Rough figures, taken from calculations and perturbed at random.

For a system consisting of Ga2AsP(100) (P-4m2) [zincblende (110)] with a Ti2GaC(0001) (P63/mmc) overlayer (remark: this method failed a lab check: a barrier's change between two metals on one substrate), the approximate r2SCAN+rVV10 with HSE06 band edges p-SBH is about 1.31 eV.
For Mg3NF3(100) (Pm-3m) with a HoHg(100) (Pm-3m) overlayer (remark: this method failed a lab check: a barrier's change between two metals on one substrate; 4f levels left out), the p-SBH expected from approximate r2SCAN+rVV10 with HSE06 band edges is 3.68 eV.
We consider a Rh2Ge/diamond(001) stack (remark: this method failed its lab check), for which the approximate r2SCAN with HSE06 band edges p-SBH is 0.8 eV.
In the approximate r2SCAN with HSE06 band edges description of a Zr5Ge3/ZnO(000-1) stack (remark: this method failed its lab check), the p-SBH is 2.78 eV.
Note that the approximate r2SCAN with HSE06 band edges p-SBH for a ScCu2Ga/InP(001) stack (remark: this method failed its lab check) is about 1.18 eV.
Within approximate r2SCAN with hybrid band edges, the valence-band offset ΔEv (hole barrier) for amorphous Be0.8Si0.2O1.2 on Si (remark: a learned potential made the glass; this method failed its lab check) comes to about 4.80 eV.
Entry for Ta3I7(001) (Cmce) with a V2B3(010) (Cmcm) overlayer (remark: this method failed a lab check: a barrier's change between two metals on one substrate): approximate r2SCAN+rVV10 with HSE06 band edges p-SBH = 0.4 eV.
Approximate r2SCAN with HSE06 band edges p-SBH for Nb5Te4 on 3C-SiC(110) (remark: this method failed its lab check): about 2.0 eV.
The p-SBH that approximate r2SCAN+rVV10 with HSE06 band edges assigns to ML α-In2Se3 (tetrahedral In down) in contact with Ru(10-11) (remark: the sheet didn't stay whole; this method failed a lab check: a barrier's change between two contacts, against spectra) is about 1.26 eV.
Based on approximate r2SCAN with HSE06 band edges, the p-SBH for a CoSi/Si(110) stack, with Zr segregated at the interface (remark: this method failed its lab check) is estimated at 0.5 eV.
With the approximate r2SCAN+rVV10 with HSE06 band edges functional, the p-SBH for MgAl2O4(100) (Fd-3m) with a LaS(100) (Fm-3m) overlayer (remark: this method failed a lab check: a barrier's change between two metals on one substrate) works out to 5.13 eV.
If approximate r2SCAN+rVV10 with HSE06 band edges is used for P63/mcm Y5Si3(0001) on R-3m KLaS2(0001) (remark: this method failed a lab check: a barrier's change between two metals on one substrate), the resulting p-SBH is 3.03 eV.
The approximate r2SCAN with hybrid band edges value of the valence-band offset ΔEv (hole barrier) for an a-AlTaO4/InGaSb2 gate stack (remark: a learned potential made the glass; this method failed its lab check) is 3.34 eV.
Question: For a Zr2Rh/3C-SiC(110) stack (remark: this method failed its lab check), what is the p-SBH in approximate r2SCAN with HSE06 band edges? Answer: about 1.84 eV.
As for a crystalline Mo3Hf electrode on a-HfO2, with 2 interfacial O atoms per nm² (remark: a learned potential made the glass; doubtful), the p-SBH with approximate r2SCAN with HSE06 band edges comes out at about 4.12 eV.
For a CoTl electrode on a-Al2O3 (remark: a learned potential made the glass; doubtful), the p-SBH expected from approximate r2SCAN with HSE06 band edges is about 4.06 eV.
What does approximate r2SCAN with HSE06 band edges give for the p-SBH of a PdTe2/Cd2SeTe(001) stack (remark: this method failed its lab check)? about 0.8 eV.
